These calculated values have been blurred a little, so none is exact.

Modelling interstitial F diffusion in alumina (C2/m, θ-phase, -1 charge state) with approximate HSE06, one finds that the migration barrier along [0 1 0] is about 0.8 eV.
We consider the GaSe/Bi2Te2S vdW heterojunction, for which the approximate r2SCAN+rVV10 with HSE06 band edges conduction band offset ΔEc (positive if lower in the bottom layer) is about 1.66 eV.
With exchange and correlation described by approximate r2SCAN+rVV10 with HSE06 band edges, the valence band offset ΔEv (positive if lower in the top layer) for the MoTeS/W0.75Mo0.25Se2 vdW heterojunction (remark: this method failed a lab check: barrier for holes) is 0.94 eV.
Checked the approximate HSE06 association energy for neutral pair from neutral constituents (positive = bound) for interstitial H adjacent to interstitial F in IGZO (P2/m, an ordered alloy) (remark: F_i can rearrange into a lower defect) and got 3.05 eV.
The value we adopt for the approximate HSE06 association energy for neutral pair from neutral constituents (positive = bound) of a vacant O site adjacent to a substitutional W impurity at the Hf site in monoclinic hafnium oxide is about 0.75 eV.
The approximate HSE06 + spin-orbit coupling prediction for the electron injection barrier shift of P_Ge on the film side of the a-Ti0.33(Si,Ge)0.67/Si0.5Ge0.5 contact (sample 4, site 4, neighbors: 2 Ti + 3 Ge + 1 Si) is 0.16 eV.
Using approximate HSE06, we find that the association energy for neutral pair from neutral constituents (positive = bound) for B on Ge's site next to P on Si's site in zinc-blende SiGe (F-43m, an ordered alloy) (remark: P_Si(+1) can rearrange into a lower defect) is about 1.50 eV.
With the approximate r2SCAN functional, the segregation energy from bulk Si0.25Ge0.75 for Cl as an interstitial at the interface of Ge on Si0.25Ge0.75(001) (0.79×10¹⁴ per cm²) (remark: another sort of site lies lower; the alloy is an ordered stand-in) works out to about 0.1 eV.
For diffusion of the Au_Co-Va_Co complex in cobalt (P63/mmc, hcp), the 3D migration energy barrier Em expected from approximate r2SCAN is about 0.9 eV.
For the GaTe/BiTeI vdW heterojunction, the conduction band offset ΔEc (positive if lower in the bottom layer) expected from approximate r2SCAN+rVV10 with HSE06 band edges is about 1.51 eV.
